Estimated by a model fitted to DFT

- Fm-3m NaF(100) on I4/mcm TlInTe2(211): ML-estimated r²SCAN+rVV10 interfacial work of separation 0.32 J/m²
- Fm-3m Pt(100) on P4<sub>1</sub>2<sub>1</sub>2 SiO<sub>2</sub>(001): ML-estimated r²SCAN+rVV10 (remark: this method failed a lab check: work of separation) interfacial work of separation 1.72 J/m²
- Fm-3m Co<sub>2</sub>FeAl(111) on R-3m KDyS<sub>2</sub>(0001): ML-estimated r²SCAN+rVV10 (remark: this method failed a lab check: work of separation) interfacial work of separation 0.72 J/m²
- Im-3m Fe(110) on C2/m Nb<sub>2</sub>Se(001): ML-estimated r²SCAN+rVV10 interfacial work of separation 2.42 J/m²